Estimated by a model fitted to DFT

Within ML-predicted HSE06, In on Ga's site next to interstitial Na in zinc-blende GaAs in F-43m is found to have a binding energy (positive if they attract) (In_Ga(0) + Na_i(+1) → In_Ga–Na_i(+1)) of 0.04 eV. Li on Ga's site next to interstitial N in wurtzite GaN in P63mc was studied in ML-estimated HSE06, where its binding energy (positive if they attract) (Li_Ga(-1) + N_i(+1) → Li_Ga–N_i(0)) equals 2.67 eV. An oxygen self-interstitial neighboring scandium at the zirconium position in ordered Hf$_{0.5}$Zr$_{0.5}$O$_2$ in Pc (an ordered alloy) was studied in estimated HSE06 (remark: shallow levels aren't counted), where its transition level above valence band (-1/-3) equals 2.46 eV. Within surrogate HSE06, sulfur at the nitrogen position neighboring phosphorus at the silicon position in β-silicon nitride (remark: shallow levels aren't counted) is found to have a transition level above valence band (+2/0) of 2.56 eV. Te migration by the vacancy mechanism in Ga2O3 in C2/m (β-phase, on O's site, paired with a vacancy of O, charge +2) was studied in estimated HSE06, where its migration barrier equals 2.8 eV. Nb on Y's site next to interstitial K in cubic Y2O3 in Ia-3 was studied in ML-estimated HSE06, where its binding energy (positive if they attract) (between neutral defects) equals 0.42 eV. A chromium interstitial neighboring iodine at the oxygen position in rutile germanium dioxide in P4$_2$/mnm was studied in ML-predicted HSE06, where its binding energy (positive if they attract) (I_O(+1) + Cr_i(+3) → I_O–Cr_i(+4)) equals -1.04 eV. Within ML-estimated HSE06, titanium at the carbon position neighboring beryllium at the silicon position in 4H-silicon carbide (remark: shallow levels aren't counted) is found to have a transition level above valence band (+2/+1) of 0.29 eV. The manganese–vacancy pair moving on the nitrogen sublattice in WC-type tantalum nitride in P$\bar{6}$m2 was studied in ML-predicted r2SCAN, where its migration barrier equals 4.59 eV. Within surrogate HSE06, a lithium interstitial neighboring sulfur at the oxygen position in zircon-type ZrSiO$_4$ is found to have a binding energy (positive if they attract) (S_O(+4) + Li_i(+1) → S_O–Li_i(+5)) of -1.04 eV. A nitrogen interstitial neighboring boron at the cadmium position in zinc-blende cadmium telluride in F$\bar{4}$3m was studied in ML-HSE06, where its binding energy (positive if they attract) (B_Cd(+1) + N_i(0) → B_Cd–N_i(+1)) equals 0.62 eV. Scandium at the aluminum position neighboring iron at the aluminum position in alpha-alumina was studied in ML-HSE06 (remark: shallow levels aren't counted), where its transition level above valence band (-1/-2) equals 7.28 eV. A vacant cerium site neighboring selenium at the oxygen position in cubic ceria was studied in surrogate HSE06 (remark: shallow levels aren't counted), where its transition level above valence band (+2/0) equals 1.64 eV. Within estimated HSE06, a vanadium interstitial neighboring aluminum at the zirconium position in baddeleyite (zirconia) (remark: shallow levels aren't counted) is found to have a transition level above valence band (+2/+1) of 2.72 eV. Within surrogate HSE06, a lithium interstitial neighboring iron at the silicon position in alpha-quartz silica in P3$_2$21 is found to have a binding energy (positive if they attract) (Fe_Si(-1) + Li_i(-1) → Fe_Si–Li_i(-2)) of 0.13 eV. The silver–vacancy pair moving on the nitrogen sublattice in rock-salt zirconium nitride in Fm$\bar{3}$m was studied in surrogate r2SCAN, where its migration barrier equals 3.67 eV.